According to ML-PBEsol, Ta3V12Bi4C14 [I4/m] has a bulk modulus B of 162 GPa.

According to ML-HSE06 + SOC, the Ge0.875Sn0.125/Si0.1875Ge0.75Sn0.0625 heterojunction, (110) orientation, at the in-plane lattice constant of Si (remark: this method failed a lab check) has a conduction band offset Ec(Si0.1875Ge0.75Sn0.0625) − Ec(Ge0.875Sn0.125) of 0.1 eV.

According to an ML model of a dielectric-dependent hybrid + SOC, the β-Al1.5In0.25Ga0.25O3/β-Al1.25In0.5Ga0.25O3 heterojunction, (010) orientation, at the in-plane lattice constant of β-Al0.5In0.5GaO3 (remark: this method failed a lab check) has a conduction band offset Ec(β-Al1.25In0.5Ga0.25O3) − Ec(β-Al1.5In0.25Ga0.25O3) of -0.5 eV.

According to ML-r2SCAN with hybrid band edges, amorphous Sn0.5Nb0.5O1.37P0.59 on GaN (remark: a learned potential made the glass; this method failed a lab check) has a conduction-edge offset (Sn0.5Nb0.5O1.37P0.59 relative to GaN) of 0.8 eV.

At the ML-r2SCAN+rVV10 level, the (10-2) surface of Ba2PH [P21/c] shows a valence band maximum below the vacuum level of 3.0 eV.

At the ML-HSE06 + SOC level, the GaAs0.1875P0.8125/MgS0.625Te0.375 heterojunction, (001) orientation, at the in-plane lattice constant of InP (remark: this method failed a lab check) shows a conduction band offset Ec(MgS0.625Te0.375) − Ec(GaAs0.1875P0.8125) of 0.8 eV.

According to ML-r2SCAN, orthorhombic La8 N2 Si3 Zn1(1 0 0) surface [Pnma] has a vacuum work function of 2.4 eV.

At the ML-r2SCAN+rVV10 level, bilayer AgNH3I (remark: this method failed a lab check) shows an ideal work of separation of 0.30 J/m².

At the ML model of a dielectric-dependent hybrid + SOC level, the Ba0.5Sr0.5HfO3/SrHf0.75Sn0.25O3 heterojunction, (001) orientation, at the in-plane lattice constant of LaSc0.75In0.25O3 (remark: this method failed a lab check) shows a conduction band offset Ec(SrHf0.75Sn0.25O3) − Ec(Ba0.5Sr0.5HfO3) of 0.5 eV.

At the ML-HSE06 level, Br on Se's site in CuMg2AlSe4 [I-42m] (remark: further charges may be stable) shows a (+/0) CTL above the VBM of 2.5 eV.

According to ML-r2SCANh, wurtzite-derived Zn3MoN4 has a total (electronic + ionic) dielectric constant of 13.

According to ML-r2SCAN+rVV10, amorphous Al0.63Sr0.26Ti0.06Y0.05O0.98N0.28 (remark: a learned potential made the glass) has a ρ of 3.6 g/cm^3.

According to ML-r2SCAN, trigonal Te3 Zr2 [P-31c] has a formation energy from the elements of -1.0 eV atom⁻¹.

According to ML-r2SCAN, tetragonal In7 Rh4 Y3 [I4mm] has a plasma frequency of 3.1 eV.

According to ML-r2SCAN with HSE06 band edges, the AuAl2/CdZnTe2 (110) metal-semiconductor junction (remark: this method failed a lab check) has an electron Schottky barrier of 0.5 eV.

At the ML-r2SCAN+rVV10 level, amorphous Fe61K22Y10P7 oxide (remark: a learned potential made the glass) shows a ρ of 4.1 g/cm^3.

At the ML-r2SCAN level, delta-PtBi2 shows a predicted energy gap of 0.0 eV.

At the ML-r2SCAN+D3 level, amorphous Ge46Si10Sb6Te11Se27 (at.%) (remark: a learned potential made the glass) shows a predicted gap without tail states of 1.2 eV.

According to ML-r2SCAN+rVV10, the (10-12) surface of HfOS [P63mc] has a surface energy σ of 1.2 J/m².

At the ML-r2SCAN+rVV10 level, orthorhombic F1 H1 N20 O1 Si10 Zn11 [Imm2] shows a shear modulus of elasticity of 96 GPa.

According to ML-r2SCAN+rVV10 with HSE06 band edges, C_N in tetragonal Br1 N1 Th1 [P4/nmm] (at the defect's most favorable μ limit) (remark: further charges may be stable) has a formation energy for EF in the middle of the band gap of 1.0 eV.

At the ML-r2SCAN level, Ni76P21C3 glass (at.%) (remark: a learned potential made the glass) shows a per-atom formation energy of -0.3 eV atom⁻¹.

At the ML model of a dielectric-dependent hybrid + SOC level, the KTaO3/BaZrO3 heterojunction, (001) orientation, at the in-plane lattice constant of BiAl0.25Sc0.75O3 (remark: this method failed a lab check) shows a conduction band offset Ec(BaZrO3) − Ec(KTaO3) of 1.3 eV.

According to ML-r2SCAN, hexagonal La2 Rh7(21-30) surface [P63/mmc] has a vacuum work function of 3.6 eV.

At the ML-HSE06 level, Nb_Mo in hexagonal Mo1 S2 Se2 W1 [P-6m2] (remark: further charges may be stable) shows a (0/-) CTL above the VBM of 0.1 eV.

According to ML-r2SCAN, orthorhombic Nb8 Pd3 Pt2 [Cmmm] has a plasma frequency of 4.2 eV.

According to ML-r2SCAN+rVV10, triclinic C10H12N2O3S [P-1] has a CBM effective mass of 7 m₀.

According to ML-r2SCAN with HSE06's shift, amorphous Al0.52Zr0.24Hf0.14Y0.1O1.19N0.33 (remark: a learned potential made the glass; this method failed a lab check) has a predicted Tauc band gap of 4.1 eV.

At the ML-r2SCAN+U level, monoclinic Co1 La2 O6 Si1 [P21/c] (remark: without LO-TO splitting) shows a highest phonon wavenumber at q = 0 (without LO–TO splitting) of 767 cm⁻¹.

According to ML-RPBE, the (120) surface of YPtGe [Amm2] has an energy of hydrogen adsorption with the revised Perdew–Burke–Ernzerhof (RPBE) functional of -0.4 eV.

At the ML-r2SCAN level, cubic Be1 Fe4 [Pm-3m] shows a predicted energy gap of 0.0 eV.

According to ML-r2SCAN+rVV10, C2/c Ta6S(10-1) on P-6m2 WC(10-10) (remark: this method failed a lab check) has a work of separation W_sep of 4.8 J/m².